Values estimated by a neural network for known or invented materials:

fcc tin, Ir as a dilute alloying solute | ML-r²SCAN | enthalpy of solution from the pure element: 0.40 eV
hexagonal rhenium (space group P63/mmc, No. 194), Mn as a dilute alloying solute | ML-r²SCAN | enthalpy of solution from the pure element: 0.22 eV
rhombohedral antimony (space group R-3m, No. 166), Cr as a dilute alloying solute | ML-r2SCAN+rVV10 | enthalpy of solution from the pure element: 1.01 eV
hexagonal titanium (space group P63/mmc, No. 194), Cu as a dilute alloying solute | ML-r²SCAN | enthalpy of solution from the pure element: 0.38 eV
In (space group I4/mmm), dilute Sn solute | ML-r²SCAN | enthalpy of solution from the pure element: 0.41 eV
Rh (space group P63/mmc), dilute Nb solute | ML-r²SCAN | enthalpy of solution from the pure element: -2.01 eV
Al (space group I41/amd), dilute V solute | ML-r²SCAN | enthalpy of solution from the pure element: -0.64 eV
Sr (space group Fm-3m), dilute Cu solute | ML-r²SCAN | enthalpy of solution from the pure element: 0.94 eV
hexagonal samarium (space group P63/mmc, No. 194), Mn as a dilute alloying solute | ML-r²SCAN | enthalpy of solution from the pure element: 0.64 eV
cubic tantalum (space group Im-3m, No. 229), Si as a dilute alloying solute | ML-r²SCAN | enthalpy of solution from the pure element: -0.68 eV
fcc ruthenium, Ca as a dilute alloying solute | ML-r²SCAN | enthalpy of solution from the pure element: 2.37 eV
cubic osmium (space group Im-3m, No. 229), Mg as a dilute alloying solute | ML-r²SCAN | enthalpy of solution from the pure element: 0.72 eV
Pd (space group Fm-3m), dilute In solute | ML-r²SCAN | enthalpy of solution from the pure element: -2.00 eV
Nb (space group Im-3m), dilute Si solute | ML-r²SCAN | enthalpy of solution from the pure element: -1.10 eV
Cu (space group Fm-3m), dilute Pd solute | ML-r²SCAN | enthalpy of solution from the pure element: -0.33 eV